Estimates for ideal, clean interfaces

Within ML-estimated r2SCAN+rVV10, P4/mmm TiAl(001) on R3m KBrO3(11-20) (remark: this method failed a lab check: work of separation) is found to have a W_sep of 7.85 J/m2.

cubic Co₂MnSi(110) on top of rhombohedral KLuS₂(101̄4) was studied in ML-estimated r2SCAN+rVV10 (remark: this method failed a lab check: work of separation), where its W_sep equals 0.95 J/m2.

Within ML-estimated r2SCAN+rVV10, orthorhombic Pd₂B(010) on top of cubic Rh(110) is found to have a W_sep of 4.24 J/m2.

P42/mnm IrO2(110) on P6422 TaSi2(10-10) was studied in ML-estimated r2SCAN+rVV10, where its W_sep equals 3.95 J/m2.

Within ML-estimated r2SCAN+rVV10, Im-3m Fe(100) on P6/mmm SrAg5(11-21) is found to have a W_sep of 2.11 J/m2.

cubic Rh(100) on top of tetragonal Zr₂Ni(110) was studied in ML-estimated r2SCAN+rVV10, where its W_sep equals 5.62 J/m2.

Fm-3m Ac(111) on P63/mcm Zr5Si3(0001) was studied in ML-estimated r2SCAN+rVV10, where its W_sep equals 2.34 J/m2.

tetragonal ZrAl₃(001) on top of tetragonal Sn(110) was studied in ML-estimated r2SCAN+rVV10, where its W_sep equals 1.79 J/m2.

cubic ErAs(100) on top of orthorhombic CaZrO₃(010) was studied in ML-estimated r2SCAN+rVV10 (remark: this method failed a lab check: work of separation), where its W_sep equals 1.76 J/m2.

the interface between Ti(0001) and YTaO₄(010) (M′-fergusonite structure) was studied in ML-estimated r2SCAN+rVV10 (remark: this method failed a lab check: a work of adhesion's change between two substrates), where its W_sep equals 2.18 J/m2.

Pnma Sb2S3(101) on I-42d CuInS2(110) was studied in ML-estimated r2SCAN+rVV10, where its W_sep equals 0.35 J/m2.

Within ML-estimated r2SCAN+rVV10, the interface between Y(0001) and Re-ended ReB₂(0001) (rhenium diboride structure) (remark: this method has passed no lab check, and failed one on pairs that react) is found to have a W_sep of 3.48 J/m2.

cubic Li₂Te(111) on top of trigonal Ho₂O₂Se(0001) was studied in ML-estimated r2SCAN+rVV10, where its W_sep equals 0.5 J/m2.

cubic PaN(111) on top of rhombohedral InSe(0001) was studied in ML-estimated r2SCAN+rVV10 (remark: this method failed a lab check: work of separation), where its W_sep equals 2.11 J/m2.

P-3m1 Co2AlSi2(0001) on P6322 Ni3N(0001) was studied in ML-estimated r2SCAN+rVV10, where its W_sep equals 4.27 J/m2.

Within ML-estimated r2SCAN+rVV10, cubic LaSn₃(111) on top of trigonal Co₂AlSi₂(0001) is found to have a W_sep of 1.9 J/m2.

Within ML-estimated r2SCAN+rVV10, Zn(0001) on B-ended HfB2(0001) (aluminium diboride structure) (remark: this method has passed no lab check, and failed one on pairs that react) is found to have a W_sep of 2.32 J/m2.

Within ML-estimated r2SCAN+rVV10, orthorhombic CrB₄(101) on top of cubic TaIr₃(100) is found to have a W_sep of 5.45 J/m2.

cubic CoSi(110) on top of orthorhombic ZrSi₂(010) was studied in ML-estimated r2SCAN+rVV10, where its W_sep equals 3.36 J/m2.

Within ML-estimated r2SCAN+rVV10, orthorhombic LiB₃O₅(100) on top of cubic MgTe₂(110) is found to have a W_sep of 0.66 J/m2.

Within ML-estimated r2SCAN+rVV10, hexagonal NbSe₂(0001) on top of cubic LaZn(111) is found to have a W_sep of 2.06 J/m2.

hexagonal YB₂(112̄0) on top of cubic ScAl₃(100) was studied in ML-estimated r2SCAN+rVV10, where its W_sep equals 2.68 J/m2.

Within ML-estimated r2SCAN+rVV10, Sc(0001) on LiF(001) (rock salt structure) (remark: this method failed a lab check: a work of adhesion's change between two substrates) is found to have a W_sep of 0.59 J/m2.

orthorhombic CuTe(001) on top of orthorhombic Pd₂B(110) was studied in ML-estimated r2SCAN+rVV10, where its W_sep equals 1.03 J/m2.